Machine-learning estimates, not calculations

## 4H-silicon carbide, (N_C + Sb_C) complex
surrogate DFT-HSE06 results
remark: shallow levels aren't counted
Ec − ε(+/2+): 0.42 eV